amorphous Cu25Fe62Y13 by ML-r²SCAN (remark: a learned potential made the glass) → formation energy 0.12 eV per atom
amorphous Sn25In17Te58 by ML-r²SCAN+rVV10 (remark: a learned potential made the glass) → formation energy -0.18 eV per atom
amorphous Ti0.4Nb0.33La0.17Bi0.1O2.03 by ML-r²SCAN+rVV10 (remark: a learned potential made the glass) → formation energy -3.10 eV per atom
amorphous Ta55Ni45 oxide by ML-r²SCAN+rVV10 (remark: a learned potential made the glass) → formation energy -2.63 eV per atom